Learned estimates of DFT results for real and hypothetical materials (not first-principles results).

We ran ML-r²SCAN on the Au host with Y solute at T = 700 K and found that its Gibbs free energy of grain boundary segregation is -0.4 eV.
We ran ML-r²SCAN on Ga in Co at 500 K and found that its Gibbs free energy of grain boundary segregation is -0.2 eV.
We ran ML-r²SCAN on the Ni host with Ca solute at T = 600 K and found that its Gibbs free energy of grain boundary segregation is -1.6 eV.
We ran ML-r²SCAN on the Ta host with Pd solute at T = 500 K and found that its Gibbs free energy of grain boundary segregation is -0.6 eV.